Note: every value here is a machine-learned estimate of the named method's result; none was calculated or measured. Some random noise has been added.

What does estimated HSE06 give for the pairwise binding energy of Te at a site normally held by O in the first coordination shell of C at a site normally held by Si in SiO2 (P3221) (remark: all defects neutral)? about 2.2 eV.
As for an extra Cr atom between lattice sites where HfSi meets SiGe(001) (remark: an idealized interface), the segregation energy per dopant atom with estimated r2SCAN comes out at -2.8 eV.
Next is B on a host lattice site in the interfacial region of amorphous Sn0.6Zn0.4O1.6/Si(001) (remark: an idealized interface; a learned potential made the glass), where estimated r2SCAN puts the segregation energy (energy change on moving the dopant from inside the semiconductor to its most stable interface site) at -0.2 eV.
System: vanadium at an interstitial site at the interface of Si(001) with an overlayer of Zr2Cu (remark: an idealized interface); functional: estimated r2SCAN; segregation energy (minimum dopant energy over interface sites minus its energy within the semiconductor): -2.1 eV.
For an extra W atom between lattice sites at the interface of Si(111) with an overlayer of MoAl5 (relaxed from COD 1522874) (remark: an idealized interface), the estimated r2SCAN segregation energy (minimum dopant energy over interface sites minus its energy within the semiconductor) is about -2.8 eV.
What does estimated r2SCAN give for the segregation energy per atom (most stable interface position minus a position inside the semiconductor) of the Pt interstitial at the interface of LaRh3 on Ge(001) (remark: an idealized interface)? -3.0 eV.
With the estimated HSE06 functional, the association energy (energy released on pairing, with all species neutral) for an added Cr atom on top of the layer adjacent to an extra Cu atom on the monolayer in monolayer WSe2 works out to 1.7 eV.
In the estimated r2SCAN description of one Sc atom in an interstitial position placed at the amorphous Si0.9Ge0.1O2-on-Si(001) interface (remark: an idealized interface; a learned potential made the glass), the dopant segregation energy (best interface site relative to the semiconductor interior, negative if the interface is preferred) is -2.9 eV.
[estimated r2SCAN] The relaxed work of separation (cost per unit area of detaching the film, with the impurity on the more favourable face) for Cr(110)/sinoite-type Si2N2O(010) with 11.6 atoms/nm² of N between film and substrate (remark: not checked against measurements) is 1.0 J/m2.
Checked the estimated HSE06 pair binding energy (energy of the isolated neutral defects minus that of the neutral pair) for bulk 2H-WSe2 with the Se vacancy sitting right next to the C_Se substitutional defect and got 0.1 eV.
Evaluating the defect-pair binding energy (all species neutral, positive for attraction) for monolayer MoS2 containing one C atom adsorbed on the sheet and the Mn adatom as nearest neighbours with estimated HSE06 gives about 3.1 eV.
